Learned estimates of DFT results (not first-principles results).

Compound, Symmetry, System, Theory, Remark, Result
orthorhombic SiSe2(010)/orthorhombic LaAsTe(001) interface, -, -, ML-r2SCAN+rVV10, this method failed a lab check, W_sep 0.35 J m⁻²
monolayer PdSe2 on graphite, -, -, ML-r2SCAN+rVV10, -, rigid work of separation 0.33 J m⁻²
"interface of In0.25Ga0.75As0.25Sb0.75 with In0.125Ga0.875As0.4375Sb0.5625, coherently strained to (001)-oriented GaSb", -, -, ML-HSE06+SOC, this method failed a lab check, CBO (In0.125Ga0.875As0.4375Sb0.5625 − In0.25Ga0.75As0.25Sb0.75) -0.09 eV
N6H8MgO4, "C2/c, No. 15", -, ML-r2SCAN+rVV10 and HSE06, -, static dielectric constant κ 4.82
Sr3ZrTa4O15, P4/mbm, -, ML-DFT (r2SCAN), -, ΔEf -3.35 eV atom⁻¹
Sc4IrAg, "C2/m, No. 12", -, ML-DFT (r2SCAN), -, modulus of rigidity (G) 37.8 GPa
HfCo2Rh, "P4/mmm, No. 123", -, ML-DFT (r2SCAN), -, plasma frequency ωp 4.50 eV
Sc3AlSi2 (021), "Cmcm, No. 63", -, ML-r2SCAN+rVV10, -, work function Φ 3.57 eV
amorphous Al57Si24Zr19 oxide, -, -, ML-r2SCAN+rVV10, a learned potential made the glass, Young's modulus (Y) 122 GPa
Mo6O, "P-31c, No. 163", "interstitial O (O_i) diffusion, path: the easiest", ML-r2SCAN on a learned potential's paths, -, Em 1.63 eV
"interface of Cd0.375Hg0.625Te with MgTe, coherently strained to (110)-oriented InSb", -, -, ML-HSE06+SOC, this method failed a lab check, CBO (MgTe − Hg0.625Cd0.375Te) 1.69 eV
monoclinic SrGa4O7(001)/orthorhombic BaCl2(001) interface, -, -, ML-r2SCAN+rVV10, this method failed a lab check, W_sep 0.89 J m⁻²
Sc2Sr3N4 (20-3), "C2/m, No. 12", -, ML-DFT (r2SCAN), -, surface energy σ 0.85 J m⁻²
Pd2PtAs6, "P21/c, No. 14", "neutral As vacancy, As-rich conditions", ML-r2SCAN+rVV10, -, defect formation energy 2.38 eV
Sr2La10Sc6P3O17 (10-13), "P3, No. 143", -, ML-r2SCAN+rVV10, -, work function Φ 2.66 eV
"ZrB12/Si(110) interface, with Pt segregation", -, -, ML-DFT (r2SCAN), -, specific interface energy γi 0.59 J m⁻²